Predictions of a model fitted to DFT for possibly hypothetical materials (not first-principles results):

ML-r2SCAN and r2SCAN+rVV10 gives C₁₅H₁₄BrNO₃ (P1̄, no. 2) a total (electronic + ionic) dielectric constant of 4.04.
ML-r2SCAN and r2SCAN+rVV10 predicts that NaUSbBr₃Cl₆ (C2, no. 5) has a total (electronic + ionic) dielectric constant of 8.9.
ML-DFT-r2SCAN gives In(SeO₃)F (P2₁/m, no. 11) a total (electronic + ionic) dielectric constant of 7.7.
ML-r2SCAN+U and HSE06 gives barium manganese tungstate (I4/mmm, no. 139) a total (electronic + ionic) dielectric constant of 29.7.
ML-r2SCAN and r2SCAN+rVV10 predicts that ThMg₅Cd₃Te₁₀ (P3m1, no. 156) has a total (electronic + ionic) dielectric constant of 9.7.
ML-r2SCAN+U, with HSE06's ε∞ gives LiGdTe₂O₈ (C2/c, no. 15) a total (electronic + ionic) dielectric constant of 12.5.
ML-r2SCAN+rVV10 predicts that Li8P2S (Immm) has a total (electronic + ionic) dielectric constant of 14.2.
ML-r2SCAN and r2SCAN+rVV10 predicts that YSI (Pmmn, no. 59) has a total (electronic + ionic) dielectric constant of 9.2.
ML-r2SCAN and r2SCAN+rVV10 gives AlIn₇Ga₈Te₂₄ (I4̄, no. 82) a total (electronic + ionic) dielectric constant of 12.6.
ML-r2SCAN and HSE06 predicts that Li₈V₄Ga₃O₁₈ (P1̄, no. 2) has a total (electronic + ionic) dielectric constant of 11.5.
ML-DFT-r2SCAN gives SrTl₅BiS₆ (R32, no. 155) a total (electronic + ionic) dielectric constant of 41.1.
ML-r2SCAN+rVV10 and HSE06 gives LaSBr (Pmmn) a total (electronic + ionic) dielectric constant of 9.7.